ML estimates for real and hypothetical materials

ruthenium diantimonide (010) on a TaNi2(112) substrate, fit 2 / ML-r2SCAN+rVV10 / shortest film–substrate distance: 2.43 angstrom
Hf3Sb4P2O21 [P-1] / ML-r²SCAN / ε_ion: 8.0
LaRh2Sn [R-3m] / ML-r²SCAN / imaginary dielectric function ε2 (interband only) at 5 eV: 6.92
CsSmS2 [R-3m] / ML-r2SCAN and r2SCAN+rVV10 / reflectivity below the band gap: 0.135
Sr3Mg7Pd4 [C2/m] / ML-r²SCAN / energy of the lowest plasmon mode: 8.4 eV
Pnma BiCuS2(001) on R-3m Bi2GeTe4(0001) / ML-r2SCAN+rVV10 / shortest film–substrate distance: 2.96 angstrom
RbBS2 [R-3c] / ML-r²SCAN / electron polaron binding energy Ep: 124 meV
La2Cu5Sn [I4mm] / ML-r²SCAN / imaginary dielectric function ε2 (interband only) at 2 eV: 15.5